ruthenium dioxide (101) [P42/mnm] on Pt2Si3(0001) [P63/mmc], coincidence cell 2 was studied in ML-r²SCAN+rVV10 (remark: this method failed a lab check), where its work per unit area to separate the interface into two free surfaces equals 2.65 J m⁻².